Estimated by a model fitted to DFT

Calculations on interstitial Co paired with a vacancy on the N sublattice at nearest-neighbour distance in Si2N2O (space group Cmc21) with estimated HSE06 yield an energy gain upon v_N(+1) + Co_i(+1) → v_N–Co_i(+2) of 0.09 eV. With surrogate HSE06, we obtain for the first-neighbour pair formed by one N atom in place of a host As atom and Na occupying one Al site in zinc-blende AlAs (space group F-43m) a binding energy (positive if they attract) (Fermi level at the conduction band's bottom) of 0.9 eV.